Estimated by a model fitted to DFT

{"formula": "4H-SiC", "sg": "P63mc", "case": "Al-on-Si substitution adjacent to one Pd atom in place of a host C atom", "xc": "ML-estimated HSE06", "binding energy in the neutral charge state [eV]": 2.12}
{"formula": "monoclinic HfO2", "case": "complex of the O monovacancy and the As_O substitutional defect at nearest-neighbour separation", "xc": "ML-predicted HSE06", "association energy for As_O(-1) + v_O(0) → As_O–v_O(-1) [eV]": 0.77}
{"formula": "beta-Ga2O3", "case": "nearest-neighbour pair of Zr occupying one Ga site and La on the Ga sublattice", "xc": "ML-HSE06", "energy released by the reaction La_Ga(+1) + Zr_Ga(+1) → La_Ga–Zr_Ga(+2) [eV]": -0.12}
{"formula": "α-quartz SiO2", "sg": "P3221", "case": "Li at an interstitial site paired with the O interstitial at nearest-neighbour distance", "xc": "ML-HSE06", "pair binding energy (Li_i(+1) + O_i(-1) → Li_i–O_i(0)) [eV]": 1.67}